According to ML-r2SCAN, MgBH3 (Pnma) has a conduction-band effective mass of 0.65 m_e. According to ML-r2SCAN+rVV10, PaSeBr3 (P2/c) has a conduction-band effective mass of 21.4 m_e. According to ML-r2SCAN, FeAl2Se3Te (P1) has a conduction-band effective mass of 6.6 m_e. At the ML-r2SCAN+rVV10 level, Os7H6Br6O2 (P-1) shows a conduction-band effective mass of 4.6 m_e. According to ML-r2SCAN, Tl5NpO6 (C2/m) has a conduction-band effective mass of 10.3 m_e. According to ML-r2SCAN+rVV10, BaAgScSe3 (Cmcm) has a conduction-band effective mass of 0.86 m_e. According to ML-r2SCAN, Li2CuAs4O12 (P-1) has a conduction-band effective mass of 12.9 m_e. According to ML-r2SCAN+rVV10, C10H18ZnN2O8 (P-1) has a conduction-band effective mass of 8.2 m_e.